Machine-learning estimates.

According to ML-r2SCAN+rVV10 and r2SCAN, Ag$_2$BeS$_3$SnTe (space group No. 8) has a Fröhlich α (electrons) of 0.326.

According to ML-r2SCAN+rVV10 and r2SCAN, B$_2$Cl$_8$Zn (space group No. 15) has a Fröhlich α (electrons) of 2.71.

According to ML-r²SCAN, F$_4$RaSr (space group No. 141) has a Fröhlich α (electrons) of 3.8.

At the ML-r²SCAN level, Ag$_3$F$_{18}$PTa$_2$ (space group No. 148) shows a Fröhlich α (electrons) of 8.9.